About these data: all values are estimated by a machine-learned model of the named method and are neither calculated nor measured. Some random noise has been added.

Here the relaxed film-substrate work of separation for AgMg(110) bonded to Mg-ended MgB2(0001) (aluminium diboride structure) with S at 6.7 atoms per nm² in between (remark: this method has passed no lab check, and failed one on pairs that react) is given by ML-predicted r2SCAN+rVV10 as 1.57 J/m2.
The separation energy per unit area (after relaxation, impurity kept on the side that minimizes the energy) that ML-predicted r2SCAN+rVV10 assigns to an overlayer of Tl(0001) on ζ-Fe2N-type Mo2C(110) with 10.9 S atoms per square nanometre at the buried interface (remark: this method has passed no lab check, and failed one on pairs that react) is about 1.1 J/m2.
Property: relaxed film-substrate work of separation; system: the Ag(001)/TeO2(101) (paratellurite structure) interface after the addition of 3.5e14 Si atoms per square centimetre (remark: not checked against measurements); ML-predicted r2SCAN value: 0.3 J/m2.
For Au(111) on Mo-ended CuAl2-type Mo2B(001) with an amount of B equivalent to 0.71 ML between them (remark: this method has passed no lab check, and failed one on pairs that react), the work of separation after relaxation expected from ML-predicted r2SCAN+rVV10 is 2.72 J/m2.
Entry for the Pt(111)/rhenium trioxide-type ReO3(110) interface after the addition of 4.4 atoms/nm² of H (remark: this method has passed no lab check, and failed one on pairs that react): ML-predicted r2SCAN+rVV10 work of adhesion (energy per area to part the interface into relaxed surfaces, leaving the impurity where the energy is lower) = 0.5 J/m².
Method: ML-predicted r2SCAN+rVV10; property: relaxed separation work (lower of the values for leaving the impurity on the film or on the substrate); structure: Ag(001) on IrO2(101) (rutile structure) with 4.1 atoms/nm² of B where the two meet (remark: this method has passed no lab check, and failed one on pairs that react); value: 1.19 J/m2.
Evaluating the interfacial work of separation (both surfaces relaxed, impurity retained by the one that binds it more strongly) for Ag(111) on W5Si3-type Mo5Si3(101) with S impurities at 5.8e14 cm⁻² where the two meet (remark: this method has passed no lab check, and failed one on pairs that react) with ML-predicted r2SCAN+rVV10 gives about 1.17 J/m².
As for an overlayer of Cr(110) on rock salt-type ZrN(110) with an amount of Cl equivalent to 0.12 ML at the buried interface (remark: not checked against measurements), the separation energy per unit area (after relaxation, impurity kept on the side that minimizes the energy) with ML-predicted r2SCAN comes out at about 1.7 J/m2.
For the relaxed work of adhesion of Ni(001) in contact with TiO2-ended cubic perovskite-type BaTiO3(001) across an interface containing Ti impurities at 8.8e14 cm⁻² (remark: this method failed a lab check: a work of adhesion's change between two substrates), ML-predicted r2SCAN+rVV10 yields about 3.5 J/m2.
